C14H12N2O4 (P-1) by ML-r2SCAN+rVV10 => hole effective mass mh* 7.1 m₀
K2RbVO4 (P21/m) by ML-r2SCAN => hole effective mass mh* 8.9 m₀
triclinic ZnZr2GeTe2S4 (P1) by ML-r2SCAN+rVV10 => hole effective mass mh* 0.58 m₀
La4Nd4Al4O17 (Amm2) by ML-r2SCAN => hole effective mass mh* 1.56 m₀
rhombohedral SnTl3Cs3Cl8 (R-3m) by ML-r2SCAN+rVV10 => hole effective mass mh* 5.8 m₀
tetragonal CdBaSbH (P4/nmm) by ML-r2SCAN => hole effective mass mh* 0.38 m₀
orthorhombic GaTeI (Pmn21) by ML-r2SCAN+rVV10 => hole effective mass mh* 0.79 m₀
monoclinic TaCuO3 (C2/m) by ML-r2SCAN, averaged at 300 K, over all directions => direction-averaged hole mass 14.9 m₀